Estimated by a model fitted to DFT

Q: What does estimated r2SCAN+rVV10 give for Fd-3m YRh2 (111) on top of Pm-3m ZrRh3 (111)?
A: The work of separation is 4 J/m^2.